crystal, symmetry, system, functional, remark, result
BaPtMgIn, "F-43m, No. 216", -, ML-r2SCAN, -, incompressibility 46.7 GPa
Tl2HfF6, "P4_2/mnm, No. 136", -, ML-r2SCAN, -, effective mass of a hole (m*_h) 1.92 m₀
CaSc5Ga6, "C2/m, No. 12", -, ML-r2SCAN, -, Drude plasma energy ħΩ_p 3.45 eV
BaY2O4, "C2/m, No. 12", -, ML-r2SCAN and r2SCAN+rVV10, -, optical dielectric constant 3.80
amorphous 86.9Nb2O5·13.1ZrO2, -, -, ML-r2SCAN with HSE06's shift, a learned potential made the glass; this method failed a lab check, estimated E_Tauc 4.15 eV
GdCo3, "P6_3/mmc, No. 194", (0001)-oriented surface, ML-r2SCAN, -, work function 2.80 eV
Rh(111) deposited on Hf-terminated SrHfO3(101) (orthorhombic perovskite type), -, -, ML-r2SCAN+rVV10 with HSE06 band edges, -, Φ_Bn 3.08 eV
W3S11, "P2_1/m, No. 11", -, ML-r2SCAN+rVV10, without LO-TO splitting, highest-frequency Γ mode without LO–TO splitting 566 cm^-1
"GaAs/In0.1875Al0.8125As0.8125P0.1875, strained to AlAs0.9375P0.0625 (001)", -, -, ML-HSE06+SOC, this method failed a lab check, valence band discontinuity ΔE_v (positive if higher in GaAs) 0.50 eV
Ta4Zn3Ir35, P-4, -, ML-r2SCAN, -, incompressibility 338 GPa
yavapaiite-type BaHf(PO4)2, -, -, ML-r2SCAN, -, effective mass of a hole (m*_h) 4.1 m₀
NiRh3, "Pm-3m, No. 221", (221)-oriented surface, ML-r2SCAN, -, work function 4.77 eV
amorphous Ta86Ba14 oxide, -, -, ML-r2SCAN+rVV10, a learned potential made the glass, mass density 7.33 g/cm³
C10H10Cd2N2OS, "P-1, No. 2", -, ML-r2SCAN+rVV10, -, E_f -0.12 eV/atom
Cs2PbGeCl6, Fm-3m, -, ML-r2SCAN and r2SCAN+rVV10, -, optical dielectric constant 4.51
Pd(001) deposited on YPO4(100) (zircon type), -, -, ML-r2SCAN+rVV10 with HSE06 band edges, -, Φ_Bn 4.22 eV